Estimated by a model fitted to DFT

Calculations on Ru(0001)/Na2Se(111) with estimated r²SCAN+rVV10 (remark: this method failed a lab check: work of separation) yield a work of separation of 0.76 J/m².